Compound  Space group  Case  Theory  Remark  Result
Ag5Mg4  I4/mmm  (114) surface  ML-DFT (r2SCAN)  -  surface energy 0.98 J/m²
double perovskite Sr2DyNbO6  -  point defect Al_{Nb}  ML-r2SCAN with HSE06 band edges  further charges may be stable; 4f levels left out  transition level above valence band (0/-1) 1.30 eV
corundum-type Mg4Nb2O9  -  point defect H_{i}  an ML model of the study of a defect (r2SCAN, against HSE06's band edges)  further charges may be stable  defect's formation energy in mid-gap, under the growth that favours it 0.54 eV
NiHg3Bi4O14 (nickel mercury bismuth oxide)  P-3  -  ML-DFT (r2SCAN)  -  bulk modulus 125 GPa
Ar(110)/LaSn3(100) junction  -  -  ML-r2SCAN+rVV10  this method failed a lab check  work of separation 0.21 J/m²
NaAlC  P4/nmm  (001) surface  ML-DFT (r2SCAN)  -  ionization potential 1.66 eV
amorphous Zn89Si11 oxide  -  -  ML-r2SCAN+rVV10  a learned potential made the glass  formation energy -1.77 eV/atom
PdZnB (palladium zinc boride)  Pmn21  -  ML-DFT (r2SCAN)  -  shear modulus 57 GPa
TiS3(10-1)/tetragonal GeO2(110) junction  -  -  ML-r2SCAN+rVV10  this method failed a lab check  work of separation 0.41 J/m²
SnTaS2 (tin tantalum sulfide)  P63/mmc  (11-22) slab  ML-DFT (r2SCAN)  -  surface energy 0.89 J/m²
ScRu deposited on ZnO(000-1)  -  -  ML-DFT (r2SCAN)  -  interface energy -3.05 J/m²
Na2AlBO4  I-4  (100) slab, from the bulk band edges  ML-hybrid DFT (HSE06)  -  ionization potential 7.55 eV
interface of Mg0.625Cd0.375Te with Zn0.1875Mg0.8125Se0.125Te0.875, coherently strained to (110)-oriented ZnTe  -  -  ML-HSE06 with spin–orbit coupling  this method failed a lab check  electron barrier from the first layer into the second 0.23 eV
In2S5 bilayer  -  -  ML-r2SCAN+rVV10  this method failed a lab check  work of separation 0.380 J/m²
Gd8YAsO14  I41/a  (213) slab, from the bulk band edges  ML-DFT (r2SCAN)  -  ionization potential 4.02 eV
SrCa4Se5 (strontium calcium selenide)  C2/m  -  ML-hybrid DFT (HSE06)  -  formation energy -2.22 eV per atom